film of a-Al0.5Zr0.5O1.27N0.32 on 4H-SiC by ML-r2SCAN with hybrid band edges (remark: a learned potential made the glass; this method failed a lab check) => electron tunneling barrier 0.3 eV